Surrogate-model predictions

{"formula": "bixbyite In2O3", "sg": "Ia-3", "case": "Mn_In-V_In associate", "xc": "surrogate HSE06 hybrid DFT", "binding energy (positive if they attract) (Mn_In(0) + v_In(-1) → Mn_In–v_In(-1)) [eV]": 0.79}
{"formula": "α-quartz SiO2", "case": "diffusion of interstitial C, q = +4", "xc": "surrogate r2SCAN meta-GGA", "migration barrier [eV]": 1.49}
{"formula": "ZnTe", "case": "Nb_Zn-Te_Zn associate", "xc": "surrogate HSE06 hybrid DFT", "binding energy (positive if they attract) (Fermi level at the valence band's top) [eV]": -0.09}
{"formula": "BeO", "sg": "P63mc", "case": "Se migration by the vacancy mechanism, wurtzite, on O's site, paired with a vacancy of O, charge +2", "xc": "ML-r2SCAN meta-GGA", "migration barrier [eV]": 3.41}